Properties predicted by machine learning (not first-principles results):

Crystal, Space group, System, Functional, Remark, Result
orthorhombic BeCdSe₂, Pna2₁, Cd_Se, ML-r2SCAN with HSE06 band edges, further charges may be stable, E(−/0) - E_VBM 2.56 eV
monoclinic Cd₂Sc₅, C2/c, (111) facet, ML-r²SCAN, -, r²SCAN ΔE_ads(H) -1.23 eV
"P4/nmm CaHI(001) on Pn-3m SiC2N4(100), fit 2", -, -, ML-r2SCAN+rVV10 with HSE06 band edges, -, valence band offset (film relative to the substrate) 1.04 eV
melt-quenched amorphous Si₂₄.₆Sc₁₀.₅O₆₄.₉, -, -, ML-r²SCAN, a learned potential made the glass, E_form -3.11 eV atom⁻¹
tetragonal Rh₃Ta, I4/mmm, (114) facet, ML-r²SCAN, -, WF 4.77 eV
orthorhombic MnTi₂Ge₃, Pnma, -, ML-r²SCAN, -, B0 111 GPa
Y15Ti3Hg9Bi5Cl48, P-1, -, ML-r2SCAN+rVV10, -, enthalpy of formation -2.04 eV atom⁻¹
NaCrAs2O7, C2, -, ML-r2SCAN+U, -, enthalpy of formation -1.81 eV atom⁻¹
monoclinic CuSe₂Cl, P2₁/c, -, ML-HSE06, -, predicted band gap 1.59 eV
"melt-quenched amorphous Si₀.₅₁₉C₀.₄₈₁:H (23 at.% H, density 2.067 g/cm³)", -, -, ML-r2SCAN+rVV10, a learned potential made the glass, Young's modulus E 129 GPa
Sc3Mg2AgAu2In, Amm2, -, ML-r²SCAN, -, predicted band gap 0.00 eV
interface between HfNi₂Si₂ and AlN(0001), -, -, ML-r²SCAN, -, interfacial energy γ 2.05 J/m^2
cubic AlAsSe₂S₂, Pn-3m, -, ML-r2SCAN+rVV10, -, hole eff. mass 1.20 m_0
"BaCl₂(100)/NbRuSb(110) interface, lattice match 2", -, -, ML-r2SCAN+rVV10 with HSE06 band edges, -, valence band offset (film relative to the substrate) -4.03 eV
tetragonal Ni₂NdSi₂, I4/mmm, -, ML-r²SCAN, -, B0 136 GPa
monoclinic Cu₂PbF₂, C2/c, -, ML-r²SCAN, -, predicted band gap 0.26 eV
rhombohedral PtMgO₃, R-3, (0001) facet, ML-r²SCAN, -, IP 5.85 eV
monoclinic Bi₂PbS₄, P2₁/c, "(11-1) facet, from the bulk band edges", ML-HSE06, -, IP 5.49 eV
amorphous As40Si14S46, -, -, ML-r2SCAN+D3, a learned potential made the glass, E_form -0.24 eV atom⁻¹
tetragonal InBeHgAgTe₄, I-4, -, ML-r²SCAN, -, r2SCAN-calculated ε_inf 9.8
ZnPdF₆(01-12)/AlGaN₂(100) [wurtzite (11-20)] interface, -, -, ML-r2SCAN+rVV10 with HSE06 band edges, -, valence band offset (film relative to the substrate) -1.69 eV
"tetragonal HfO₂(100)/Bi₂Al₄O₉(100) interface, lattice match 2", -, -, ML-r2SCAN+rVV10 with HSE06 band edges, -, valence band offset (film relative to the substrate) -0.53 eV
triclinic Fe₅Ca₉Ba₆Sb₆N₉, P-1, -, ML-r²SCAN, without LO-TO splitting, top zone-centre optical mode 769 cm⁻¹
"interface of β-Al₁.₅In₀.₂₅Ga₀.₂₅O₃ with β-Al₀.₂₅In₀.₂₅Ga₁.₅O₃, strained to β-Al₁.₂₅Ga₀.₇₅O₃ (−201)", -, -, an ML model of a dielectric-dependent hybrid with spin–orbit coupling, this method failed a lab check, conduction band offset (second layer relative to the first layer) -0.91 eV